Machine-learning estimates, not calculations

| Crystal | Symmetry | Case | Theory | Result |
|---|---|---|---|---|
| 4H-SiC | - | mobile interstitial Ca with charge +2 | surrogate r2SCAN | migration energy 2.41 eV |
| zinc-blende AlAs | - | interstitial Ta atom in the +3 charge state | ML-HSE06 | rate-limiting migration barrier 1.8 eV |
| Si | Fd-3m | Mn_Si-V_Si pair in charge state -2, diamond-cubic | ML-predicted r2SCAN | kinetic barrier to long-range diffusion 1.48 eV |
| bulk 2H-MoS2 | - | mobile interstitial Bi in the +3 charge state | ML-predicted r2SCAN | migration energy 1.51 eV |
| β-Si3N4 | - | 0 state of interstitially diffusing As | surrogate r2SCAN | diffusion barrier 0.23 eV |
| HfO2 | Pca21 | diffusing Ti interstitials in charge state +1, polar orthorhombic | ML-estimated HSE06 | energy barrier for diffusion (excluding formation) 2.8 eV |
| GaP | - | N_P-V_P pair [-1], zinc-blende | ML-predicted r2SCAN | migration enthalpy 2.57 eV |
| BAs | - | mobile interstitial Ta [+2], zinc-blende | estimated r2SCAN | rate-limiting migration barrier 2.62 eV |
| SiGe, ordered as zinc blende (the real alloy is random) | - | diffusing Y interstitials, q = +3 | ML-estimated r2SCAN | migration barrier 1.68 eV |
| Al2O3 | - | Fe_Al–V_Al pair [-1], corundum | ML-predicted HSE06 | migration barrier 2.66 eV |
| Ga2O3 | C2/m | Si interstitial with charge +2, β-phase | ML-estimated r2SCAN | long-range migration barrier 1.07 eV |
| GaSb | F-43m | lanthanum migration by the interstitial mechanism, zinc-blende, charge +3 | ML-estimated r2SCAN | kinetic barrier to long-range diffusion 1.3 eV |
| ZrSiO4 | I41/amd | Sn migration by the interstitial mechanism, zircon-type, charge 0 | surrogate r2SCAN | kinetic barrier to long-range diffusion 0.49 eV |